Machine-learning estimates for known or invented materials (not calculations)

Se34Sn26As21S19 glass by ML-r²SCAN+rVV10 (remark: a learned potential made the glass) => modulus of elasticity in tension 22.0 GPa
Li2Ta2Re4HgW2 [Fm-3m], (311) surface by ML-r2SCAN => WF 4.00 eV
tetragonal Zr4MoPd3 [P4/mmm, No. 123] by ML-r2SCAN => plasma frequency ωp 4.34 eV
tetragonal SO2 [P42/mnm, No. 136], O_S–S_O double antisite, charge: 0 by ML-r²SCAN+U => total energy change on exchanging the positions of two nearby atoms 2.66 eV